Estimates for ideal, clean interfaces

[ML-r2SCAN+rVV10] Pmn21 Cu2HgSiS4(010) on Pmn21 Cu2MgSiS4(010): work of separation W_sep = 0.8 J/m^2
[ML-r2SCAN+rVV10] Fd-3m YIr2(110) on C2/m CuAl(11-2): work of separation W_sep = 4.1 J/m^2
[ML-r2SCAN+rVV10] hexagonal Cd(10-11)/zinc-blende BN(110) stack (remark: this method failed a lab check: work of separation): work of separation W_sep = 0.5 J/m^2
[ML-r2SCAN+rVV10] NaCl-type InTe(111)/orthorhombic Ni3B(010) stack: work of separation W_sep = 2.6 J/m^2
[ML-r2SCAN+rVV10] hexagonal Nd(0001)/hexagonal Hf5Ge3(10-11) stack: work of separation W_sep = 2.5 J/m^2
[ML-r2SCAN+rVV10] FeB-type TiB(101)/tetragonal Ba2ZrO4(001) stack (remark: this method failed a lab check: work of separation): work of separation W_sep = 1.5 J/m^2
[ML-r2SCAN+rVV10] P4132 Nb3Al2C(110) on Pm-3n W(110): work of separation W_sep = 5.3 J/m^2
[ML-r2SCAN+rVV10] B1 NdSb(100)/hexagonal AlB2(0001) stack: work of separation W_sep = 1.6 J/m^2
[ML-r2SCAN+rVV10] trigonal SrMg2As2(0001)/cubic Li2Te(111) stack: work of separation W_sep = 1 J/m^2
[ML-r2SCAN+rVV10] orthorhombic SrSn(111)/hexagonal InGaO3(10-10) stack (remark: this method failed a lab check: work of separation): work of separation W_sep = 1.3 J/m^2
[ML-r2SCAN+rVV10] tetragonal SmSF(001)/t-ZrO2(001) stack: work of separation W_sep = 0.9 J/m^2
[ML-r2SCAN+rVV10] P63/mmc Pt2B(0001) on R-3c GaF3(10-14) (remark: this method failed a lab check: work of separation): work of separation W_sep = 0.6 J/m^2
[ML-r2SCAN+rVV10] orthorhombic TiSi(110)/A15 W(100) stack: work of separation W_sep = 4.6 J/m^2
[ML-r2SCAN+rVV10] hexagonal MgB2(10-10)/cubic Rb2Te(111) stack (remark: this method failed a lab check: work of separation): work of separation W_sep = 0.7 J/m^2
[ML-r2SCAN+rVV10] tetragonal WB(001)/rhombohedral B(01-12) stack (remark: this method failed a lab check: work of separation): work of separation W_sep = 3.3 J/m^2
[ML-r2SCAN+rVV10] P6/mmm YSi2(10-11) on P63/mmc PtSb(10-11): work of separation W_sep = 2.3 J/m^2